Surrogate-model predictions

crystal  theory  remark  work of separation (WoS) [J/m^2]
fcc Rh(100)/orthorhombic antiperovskite Ba₃GeO(010) interface  estimated r2SCAN+rVV10  this method failed a lab check: work of separation  1.75